{"compound": "Cu6Zn2Ra2As2O13", "space_group": "P21/c", "method": "ML-r2SCAN", "highest LO phonon frequency at Γ [cm-1]": 843}